- Al$_{14}$As$_{2}$B$_{7}$Ga$_{7}$Sb$_{28}$Te$_{3}$ [P$\bar{1}$]: ML-DD-RSH-CAM with spin-orbit coupling predicted band gap E$_{g}$ 0.96 eV
- BeLi$_{6}$MgO$_{7}$Ti [P2$_{1}$/m]: ML-HSE06+D3 predicted band gap E$_{g}$ 5.13 eV
- AlAu$_{6}$Y [C2/m]: ML-HSE06 hybrid DFT predicted band gap E$_{g}$ 0.00 eV
- LiAgPtF6 [P-31c]: ML-HSE06 hybrid DFT predicted band gap E$_{g}$ 3.77 eV
- Al$_{3}$Cu$_{4}$N$_{8}$Ti [I$\bar{4}$2d]: ML-HSE06 hybrid DFT predicted band gap E$_{g}$ 0.00 eV
- C16H10MnNO2 [P-1]: ML-HSE06 hybrid DFT predicted band gap E$_{g}$ 3.47 eV
- ordered Mg$_{0.6}$Cd$_{0.4}$Te [I$\bar{4}$m2]: ML-HSE06 hybrid DFT predicted band gap E$_{g}$ 2.43 eV
- InK$_{2}$NaP$_{2}$ [Ibam]: ML-HSE06 hybrid DFT predicted band gap E$_{g}$ 1.91 eV